# Learned estimates of DFT results

When a neutral nickel vacancy (VNi) in Ni3B2As2 (R-3m) (under nickel-rich conditions) is calculated with ML-r2SCAN, the total moment difference (final − initial) is 0.00 μ_B.
When a neutral gallium vacancy (VGa) in strontium gallium fluoride (SrGaF5) (P2_12_12_1) (under gallium-rich conditions) is calculated with ML-r2SCAN, the total moment difference (final − initial) is 1.10 μ_B.
When a neutral As vacancy in SrRu2As2 (I4/mmm) (As-rich) is calculated with ML-r2SCAN, the total moment difference (final − initial) is 0.00 μ_B.
When a neutral Cr vacancy in SrCrS4 (Pnma) (Cr-rich) is calculated with ML-r2SCAN, the total moment difference (final − initial) is -0.43 μ_B.
We ran ML-r2SCAN on a neutral sulfur vacancy (VS) in Chevrel-phase SrMo6S8 (under sulfur-rich conditions) and found that its total moment difference (final − initial) is 0.00 μ_B.
We ran ML-r2SCAN on a neutral cobalt vacancy (VCo) in intermetallic Sc2CoTi3 (P6_3/mmc) (under cobalt-rich conditions) and found that its total moment difference (final − initial) is 0.08 μ_B.
When a neutral tantalum vacancy (VTa) in tantalum palladium sulfide (Ta2Pd3S8) (Pbam) (under tantalum-rich conditions) is calculated with ML-r2SCAN, the total moment difference (final − initial) is 0.97 μ_B.
We ran ML-r2SCAN on a neutral antimony vacancy (VSb) in Ca3In3SbSi2O14 (P321) (under antimony-rich conditions) and found that its total moment difference (final − initial) is 0.99 μ_B.
When a neutral vanadium vacancy (Vac_{V}) in intermetallic VLi (Pmma) (under vanadium-rich conditions) is calculated with ML-r2SCAN, the total moment difference (final − initial) is 2.06 μ_B.
We ran ML-r2SCAN on a neutral Si vacancy in CrSi2 (P6422) (Si-rich) and found that its total moment difference (final − initial) is 0.25 μ_B.
When a neutral Zr vacancy in Zr2Ru12P7 (P-6) (Zr-rich) is calculated with ML-r2SCAN, the total moment difference (final − initial) is 0.01 μ_B.
When a neutral scandium vacancy (VSc) in bismuth scandium oxide (Bi2Sc4O9) (Pbam) (under scandium-rich conditions) is calculated with ML-r2SCAN+U, the total moment difference (final − initial) is 1.11 μ_B.
When a neutral oxygen vacancy (VO) in BaMgGe2O6 (C2/c) (under oxygen-rich conditions) is calculated with ML-r2SCAN, the total moment difference (final − initial) is 0.01 μ_B.
When a neutral lutetium vacancy (VLu) in lutetium indium oxide (LuInO3) (Pnma) (under lutetium-rich conditions) is calculated with ML-r2SCAN, the total moment difference (final − initial) is 1.08 μ_B.
We ran ML-r2SCAN+U on a neutral oxygen vacancy (VO) in Ti3FeSbO9 (P2_1) (under oxygen-rich conditions) and found that its total moment difference (final − initial) is 0.01 μ_B.
We ran ML-r2SCAN on a neutral O vacancy in Cd6TeO6F6 (R-3) (O-rich) and found that its total moment difference (final − initial) is -0.01 μ_B.